Recall that the ML-estimated elastic constant C44 of Ni5B3 is 80 GPa.